Machine-learning estimates, not calculations

calcium(001)–B-ended aluminium diboride-type niobium diboride (0001) interface
functional: ML-r²SCAN+rVV10
remark: this method has passed no lab check, and failed one on pairs that react
interfacial work of separation: 3.08 J/m²

beryllium(0001)–CuAl2-type dinickel boride (101) interface
functional: ML-r²SCAN+rVV10
remark: this method has passed no lab check, and failed one on pairs that react
interfacial work of separation: 4.23 J/m²

Im-3m niobium(110) on top of Pnma Ru<sub>2</sub>Si(010)
functional: ML-r²SCAN+rVV10
interfacial work of separation: 5.05 J/m²

Fd-3m SrPd<sub>2</sub>(111) on top of P-3m1 tantalum hemicarbide (0001)
functional: ML-r²SCAN+rVV10
interfacial work of separation: 2.72 J/m²

I4/mmm NbPd3(112) on Pnma PtGe(001)
functional: ML-r²SCAN+rVV10
interfacial work of separation: 2.94 J/m²

Im-3m molybdenum(100) on top of Fd-3m PrMg<sub>2</sub>(111)
functional: ML-r²SCAN+rVV10
interfacial work of separation: 3.19 J/m²

La(001) on NbC(001) (rock salt structure)
functional: ML-r²SCAN+rVV10
remark: this method has passed no lab check, and failed one on pairs that react
interfacial work of separation: 2.22 J/m²

Immm Na2PtO2(010) on I4/mmm Ba2ZnN2(001)
functional: ML-r²SCAN+rVV10
interfacial work of separation: 0.69 J/m²

P6<sub>3</sub>/mcm Y<sub>5</sub>Ge<sub>3</sub>(10-10) on top of I4/mmm indium(110)
functional: ML-r²SCAN+rVV10
interfacial work of separation: 2.08 J/m²

Ti(0001) on Ti-ended Ti3AlC2(0001) (312 MAX structure)
functional: ML-r²SCAN+rVV10
remark: this method has passed no lab check, and failed one on pairs that react
interfacial work of separation: 4.09 J/m²

P6<sub>3</sub>/mmc technetium(0001) on top of P4<sub>2</sub>/mnm zinc fluoride (101)
functional: ML-r²SCAN+rVV10
remark: this method failed a lab check: work of separation
interfacial work of separation: 1.29 J/m²

I4/mmm Sr<sub>3</sub>Ti<sub>2</sub>O<sub>7</sub>(001) on top of I4/mcm potassium azide (001)
functional: ML-r²SCAN+rVV10
interfacial work of separation: 0.32 J/m²

P4/mbm Nb<sub>3</sub>B<sub>2</sub>(111) on top of Fd-3m germanium(111)
functional: ML-r²SCAN+rVV10
remark: this method failed a lab check: work of separation
interfacial work of separation: 3.03 J/m²

Pnma strontium hafnate (001) on top of F-43m LiAlSi(110)
functional: ML-r²SCAN+rVV10
interfacial work of separation: 1.88 J/m²

Cmcm zirconium pentatelluride (010) on top of Fm-3m Co<sub>2</sub>FeAl(111)
functional: ML-r²SCAN+rVV10
interfacial work of separation: 1.8 J/m²

Pm-3m TbHg(111) on top of P6<sub>3</sub>/mmc thulium(0001)
functional: ML-r²SCAN+rVV10
interfacial work of separation: 2.34 J/m²